Estimates for ideal, clean interfaces

- K(110) deposited on Sr<sub>2</sub>TiO<sub>4</sub>(001) (K2NiF4 type): estimated r²SCAN+rVV10 (remark: this method failed a lab check: a work of adhesion's change between two substrates) interface separation energy 0.3 J m-2